Neither calculated nor measured, every value below is a machine-learned model's estimate of what the named method would find. Some random noise has been added.

Question: For substitutional Mo on the Si site immediately neighbouring an extra Zr atom between lattice sites in silicon, what is the association energy (energy released on pairing, with all species neutral) in ML-predicted HSE06? Answer: 2.7 eV.
System: the Tl(0001)/aluminium diboride-type MgB2(10-11) boundary decorated with N at a dose of 1.1e15 cm^-2 (remark: not checked against measurements); functional: ML-predicted r2SCAN; relaxed interfacial work of separation: 0.5 J/m2.
Note on a substitutional Zn atom and the Nb_i defect on neighbouring sites in silicon: binding energy (drop in energy from two distant neutral defects to one neutral pair) with ML-predicted HSE06 is 2.3 eV.
The short answer is that the ML-predicted HSE06 defect-pair binding energy for Ga at a site normally held by Ge in the first coordination shell of a single Sr atom replacing Si in SiGe, ordered as zinc blende (the real alloy is random) (remark: all defects neutral) is about 1.27 eV.
With ML-predicted HSE06, the defect-defect binding energy for one Sn atom in place of a host Ge atom directly beside the B interstitial in germanium (remark: all defects neutral) is 0.2 eV.
In the case of SnO with Pt occupying one Sn site sitting right next to Si occupying one Sn site, the defect binding energy (pair and separate parts all uncharged, positive means bound) from ML-predicted HSE06 is 1.59 eV.
With exchange and correlation described by ML-predicted HSE06, the defect-pair binding energy (all species neutral, positive for attraction) for zinc-blende GaAs with an interstitial Cl atom sitting right next to a single vanadium interstitial is 1.0 eV.
For S substituting for Ge located at the Ge(110)/Os boundary (remark: an idealized interface), the dopant segregation energy at the ML-predicted r2SCAN level of theory is -2.0 eV.
Our ML-predicted HSE06 estimate of the neutral-state binding energy for a pair of adjacent defects in SiGe, ordered as zinc blende (the real alloy is random) comprising a single C atom replacing Si and N at an interstitial site is 0.4 eV.
ML-predicted HSE06 predicts the complex binding energy (sum of the two neutral formation energies minus that of the neutral pair) for Ca substituting for Mo adjacent to an extra Na atom between lattice sites in bulk 2H-MoS2 to be 1.3 eV.
